Predictions of a model fitted to DFT for possibly hypothetical materials (not calculations).

crystal	symmetry	system	functional	remark	result
(10-14) Te3Se2O15 surface	#176	from the bulk band edges	ML-HSE	-	ionization energy 9.13 eV
RhPO4 (rhodium orthophosphate)	#30	-	ML-DD-r2SCANH with spin-orbit coupling	-	estimated band gap 3.14 eV
Ga2S3	Cc	-	ML-HSE	-	electronic permittivity 5.30
CrNb3O6	#1	-	ML-r2SCAN+U	-	energy of formation -2.52 eV/atom
TiIn2	#139	In_Ti–Ti_In double antisite, charge: 0	ML-r²SCAN	-	energy to exchange two nearby atoms 1.63 eV
Si2Te9S4	#87	-	ML-r2SCAN+rVV10	-	bulk modulus 15.8 GPa
non-crystalline As34Ge22Te31S13	-	-	ML-r2SCAN+D3	a learned potential made the glass	formation energy 0.04 eV/atom
Zr2O3Fe	R-3m	Fe and O on each other's sites, charge: 0	ML-r²SCAN	-	energy to exchange two nearby atoms 4.90 eV
Y2Co3Pd9Au7	I4mm	-	ML-r²SCAN	-	plasma frequency 3.61 eV
TlLaCu2F8	#97	-	ML-PBEsol+U	without LO-TO splitting	top optical phonon 488 cm-1
bilayer Nb2PSe2	-	-	ML-r2SCAN+rVV10	this method failed a lab check	work of separation 0.390 J/m²
Sc2SeO6	P42/mnm	-	ML-r²SCAN	-	estimated band gap 2.10 eV
Al(111)/BaO-terminated BaSnO3(001) (cubic perovskite type) interface	-	-	ML-r2SCAN+rVV10	this method failed a lab check	work of separation 0.81 J/m²
GeAsSe(001) (Pnna) on GaN(10-10) (P63mc)	-	-	ML-r2SCAN+rVV10 with HSE06 band edges	-	valence offset (film less substrate) -0.02 eV
(0001) Ba5Y3S8 surface	#166	-	ML-GGA-PBEsol	-	surface energy 0.75 J/m2
MgNpTi6Cr3Cd2O21	#15	-	ML-r²SCAN	-	electronic permittivity 5.83
non-crystalline Ga13As8Se79	-	-	ML-r2SCAN+rVV10	a learned potential made the glass	Young's modulus 16.7 GPa
NaCl(100) (Fm-3m)/Sr3SiO(100) (Pnma) junction	-	-	ML-r2SCAN+rVV10	this method failed a lab check	work of separation 0.37 J/m²
(100) RhSbTe surface	#198	-	ML-RPBE	-	adsorption energy of CH3 by RPBE 0.90 eV
POF	#1	-	ML-HSE	-	estimated band gap 4.75 eV
a-Ta0.8Nb0.2O2.5/ML MoS2 insulator-semiconductor interface	-	-	ML-r2SCAN with hybrid band edges	a learned potential made the glass; this method failed a lab check	electron barrier 0.87 eV
Y2Cu16Zn	R3m	(11-20) surface	ML-RPBE	-	adsorption energy of Cl by RPBE -2.07 eV
Ga4Ge3Ta4SiO24	Cmm2	-	ML-r2SCAN+rVV10	-	mean electron mass 0.93 m_e
Ag2Au2Sn	#127	-	ML-r²SCAN	-	energy of formation 0.02 eV/atom
(02-21) Sr3La3AgCo7O21 surface	#146	-	ML-r²SCAN	-	surface energy 1.23 J/m2
BeGaAlGeN4	#82	-	ML-r2SCAN, quasi-harmonic to first order	-	mean linear thermal expansion at 300 K by r2SCAN 3.8 10⁻⁶/K
Y4As2TlS	#10	-	ML-r2SCAN+rVV10	-	shear modulus 45.3 GPa
BiMgO(AsO4)	#2	-	ML-r²SCAN	-	hole mass 2.24 m_e
Ba3Cd2Hg4Te3Se6	#31	-	ML-r2SCAN+rVV10	-	mean electron mass 0.175 m_e
In0.125Al0.6875Ga0.1875As/Si0.125Ge0.875 on AlAs0.625P0.375(001)	-	-	ML-HSE06 with spin–orbit coupling	this method failed a lab check	electron barrier from the first layer into the second -0.02 eV
(010) Ca4SnBi4 surface	#7	-	ML-RPBE	-	adsorption energy of CO by RPBE -0.38 eV
Mn2Pt5Cu	#139	-	ML-r²SCAN	-	shear modulus 88 GPa